Output of a DFT surrogate for known or invented materials (not calculations).

Fm-3m CoSi2(111) on P63/mmc Ti(0001)
functional: ML-r2SCAN+rVV10
remark: this method failed a lab check
work of separation: 4.48 J/m²

Tl4Sr8AlSb10ReO40 (space group P4/m, No. 83)
functional: ML-r2SCAN, averaged at 300 K, over all directions
mean hole mass: 2.84 mₑ

Nd4Si2O7Se3 (space group I41/amd)
functional: ML-r2SCAN
remark: 4f levels left out
predicted band gap: 2.78 eV

SrCuMg14O16 (space group Pmmm, No. 47)
functional: ML-r2SCAN+U+rVV10
formation energy: -2.84 eV/atom

NaDyS2 (space group R-3m), (21-31) surface, from the bulk band edges
functional: ML-r2SCAN
remark: 4f levels left out
ionization potential: 5.38 eV

BaFeYTiN2 (0001) surface (space group R3m, No. 160)
functional: ML-PBEsol
surface energy: 0.62 J/m2

ilmenite-type MgMnO3, neutral missing O atom (v_O), O-rich
functional: ML-r2SCAN+U
formation energy: 3.84 eV

amorphous gallium strontium tantalum oxide (Ga0.59Sr0.29Ta0.12O1.475)
functional: an ML model of a learned potential
density: 4.82 g/cm³